Surrogate-model predictions for materials that may not exist:

Formula & Space group & System & Functional & Result \\
\hline
Ga$_{14}$PtSn & P$\bar{6}$m2 & - & ML-r2SCAN & spin-orbit-corrected cohesive energy E$_{coh}$ 2.83 eV atom⁻¹ \\
RuFr₂Cl₆ & Fm3̄m, no. 225 & at a temperature of 300 K & ML-r2SCAN+rVV10 & percentage of lattice thermal conductivity from wave-like tunnelling 9.3 \\
Y$_{8}$ScC$_{2}$N$_{8}$ & Immm & point defect $\mathrm{v_{N}}^{×}$ & ML-r2SCAN+rVV10 & net moment change per monovacancy (ΔM$_{vac}$) 0.020 μ_B \\
Ag$_{3}$TaTe$_{3}$Se & Cmc2$_{1}$ & - & ML-r2SCAN & electronic polarizability 39.1 Å³ per formula unit \\